Rough figures, taken from calculations and perturbed at random

{"compound": "HfO2", "space_group": "Pca21", "system": "La on Hf's site next to N on O's site", "method": "approximate hybrid DFT (HSE06)", "E_bind (energy released on pairing) for La_Hf′ + N_O^{•••} ⇌ (La_Hf–N_O)^{••} [eV]": 1.42}
{"compound": "θ-alumina", "system": "Mg–Si defect pair (Mg_Al–Si_Al)", "method": "approximate hybrid DFT (HSE06)", "E_bind (energy released on pairing) for Fermi level at the conduction band minimum [eV]": -0.03}
{"compound": "3C-silicon carbide", "space_group": "F-43m", "system": "carbon–silicon divacancy (V_C–V_Si)", "method": "approximate hybrid DFT (HSE06)", "charge-state transition level (+1/0) under the CBM [eV]": 0.74}
{"compound": "wurtzite gallium nitride", "system": "Cd–Mg defect pair (Cd_Ga–Mg_Ga)", "method": "approximate hybrid DFT (HSE06)", "E_bind (energy released on pairing) for Cd_Ga′ + Mg_Ga′ ⇌ (Cd_Ga–Mg_Ga)′′ [eV]": -0.37}
{"compound": "wurtzite aluminum nitride", "system": "Ge–vacancy defect pair (Ge_Al–V_N)", "method": "approximate hybrid DFT (HSE06)", "remark": "Ge_Al–v_N(-4) may not be converged; a lower state of Ge_Al–v_N(-3) may be missing", "charge-state transition level (−3/−4) referenced to the VBM [eV]": 5.29}